crystal, symmetry, case, theory, remark, result
Ca₂Ir₂Cu, Immm, (001)-oriented surface, ML-DFT (r2SCAN), -, surface energy 0.92 J/m²
amorphous 88.3ZrO₂–11.7Ta₂O₅ (mol%), -, -, ML-r²SCAN with HSE06's shift, a learned potential made the glass; this method failed a lab check, estimated Tauc gap 4.90 eV
In₀.₂₅Ga₀.₇₅As₀.₁₂₅Sb₀.₈₇₅/In₀.₁₈₇₅Al₀.₈₁₂₅As₀.₆₈₇₅Sb₀.₃₁₂₅ heterojunction (substrate: InP(001)), -, -, ML-HSE06 with spin–orbit coupling, this method failed a lab check, electron barrier from the first layer into the second 0.27 eV
NaLa₂S₃, R3̄m, -, ML-DFT (r2SCAN), -, formation energy -2.21 eV per atom